{"formula": "YbBPO₅", "sg": "P3₂21", "xc": "ML-r²SCAN", "remark": "without LO-TO splitting", "highest zone-center phonon [cm⁻¹]": 1225}
{"formula": "CaLaFeThO₆", "sg": "Pc", "xc": "ML-r²SCAN+U", "remark": "without LO-TO splitting", "highest zone-center phonon [cm⁻¹]": 661}
{"formula": "K₄Li₅H₁₂N₇", "sg": "P2/m", "xc": "ML-r²SCAN", "remark": "without LO-TO splitting", "highest zone-center phonon [cm⁻¹]": 3491}
{"formula": "BiZn2Pb2F15", "sg": "R3c", "xc": "ML-PBE0", "remark": "without LO-TO splitting", "highest zone-center phonon [cm⁻¹]": 569}